Machine-learning estimates, not calculations

ML-estimated r2SCAN run on bixbyite yttrium oxide, diffusion of the Si_O-V_O complex, -2 charge state finished: migration barrier = 3 eV
surrogate HSE06 run on zinc-blende ZnTe, Si_i migration, neutral finished: migration barrier = 0.55 eV